* AgMgGaSe3 (Cm, no. 8): ML-r2SCAN meta-GGA electronic permittivity by r2SCAN 6.30